# Estimates from a network trained on simulations

We ran ML-r2SCAN meta-GGA on a largely disordered MgRu/a-ZrO2 stack (remark: a learned potential made the glass) and found that its rigid work of separation is 3.7 J m⁻².

We ran ML-r2SCAN meta-GGA on crystalline ZrC on amorphous HfSiO4 (remark: a learned potential made the glass) and found that its rigid work of separation is 1.3 J m⁻².

We ran ML-r2SCAN meta-GGA on a W3Mo/a-SiO2 stack (remark: a learned potential made the glass) and found that its rigid work of separation is 1.9 J m⁻².

We ran ML-r2SCAN meta-GGA on a BiPt/a-HfO2 stack (remark: a learned potential made the glass) and found that its rigid work of separation is 0.2 J m⁻².

We ran ML-r2SCAN meta-GGA on a WZr/a-ZrO2 stack, with 7 O/nm² at the interface (remark: a learned potential made the glass) and found that its rigid work of separation is 3.3 J m⁻².

We ran ML-r2SCAN meta-GGA on crystalline HfWN2 on amorphous HfO2 with 2 O/nm² between them (remark: a learned potential made the glass) and found that its rigid work of separation is 4.2 J m⁻².

When a Mo3Sr/a-HfO2 stack is calculated with ML-r2SCAN meta-GGA (remark: a learned potential made the glass), the rigid work of separation is 2.5 J m⁻².

When a V3Ta/a-SiO2 stack is calculated with ML-r2SCAN meta-GGA (remark: a learned potential made the glass), the rigid work of separation is 2.6 J m⁻².